Estimates, from a fitted model

For each compound: ML-estimated linear thermal expansion coefficient [10⁻⁶ K⁻¹]; ML-estimated atomic volume [Å³]; ML-estimated ΔH_f [eV per atom]
N2Te2O7: 23.5 14.55 -0.55
Ba2LaTaO6: 7.1 16.06 -3.41
PbSCl4: 26.8 27.3 -0.74
MnIn: 18.5 18.13 -0.02
Mo0.76Re0.24: 6.1 15.35 -0.01
I41/amd CaTe0.03Mo0.97O4: 12.7 13.36 -2.64
P4/nmm SrRbSF: 23.0 25.0 -2.69
Cs6La6MnTe9S4: 18.6 38.2 -1.74
Pb0.89Cd0.11Te: 20.6 33.0 -0.36
GaTi6InC4: 9.3 12.96 -0.85
F-43m NiSnS: 13.6 17.13 -0.46
Ba3(GaO3)As: 13.5 22.8 -2.36
Ba2Fe2O2S3: 12.9 20.7 -1.81
ZnS0.04Se0.96: 8.0 22.6 -0.87
Na2MgZr2S3: 14.8 19.63 -1.41
Cl2Os2O7: 30.2 18.39 -0.78
K0.99Ca0.9Ni0.1O2: 17.7 15.78 -2.21
Ce0.3Sm0.7O1.8: 9.6 14.54 -3.74
NiIr2InAg: 10.4 15.19 -0.03
BeSb0.72N0.28: 11.1 15.39 -0.17
AgSm0.5In4.5S8: 10.9 22.8 -0.81
Zr3C: 6.4 18.72 -0.60
P2S3 (diphosphorus trisulfide): 25.5 23.1 -0.25
Ti3Si0.2Ge0.8C2: 8.8 12.21 -0.90